formula	space group	theory	result
CuPuRa2H4Cl10	Cm, no. 8	ML-HSE06 hybrid DFT	electronic part of the relative permittivity (ε_el) 2.92
ThAg3Br7	Cm, no. 8	ML-r2SCAN meta-GGA	electronic part of the relative permittivity (ε_el) 4.02
Sc2Ba3P4	Pnna, no. 52	ML-HSE06 hybrid DFT	electronic part of the relative permittivity (ε_el) 7.21
Ca4P6O19	P-1	ML-HSE06 hybrid DFT	electronic part of the relative permittivity (ε_el) 2.58
SrTeS2	P-421m, no. 113	ML-HSE06 hybrid DFT	electronic part of the relative permittivity (ε_el) 7.15
PbGe12Si11O48	C2, no. 5	ML-PBE0	electronic part of the relative permittivity (ε_el) 2.52
PrFe(CN)6·4H2O	Cmcm, no. 63	ML-HSE06 hybrid DFT	electronic part of the relative permittivity (ε_el) 2.64
LaIn(PO4)2	I-4m2	ML-r2SCAN meta-GGA	electronic part of the relative permittivity (ε_el) 3.22
Ir2TeS3	Pnma, no. 62	ML-r²SCAN and r²SCAN+rVV10	electronic part of the relative permittivity (ε_el) 15.3
Be2IF3	Cmcm, no. 63	ML-HSE06 hybrid DFT	electronic part of the relative permittivity (ε_el) 2.54
As2Te3	C2/m, no. 12	ML-r2SCAN meta-GGA	optical dielectric constant calculated with r2SCAN 26.1
CdCu2SiTe2S2	Fmm2, no. 42	ML-r2SCAN meta-GGA	electronic part of the relative permittivity (ε_el) 8.7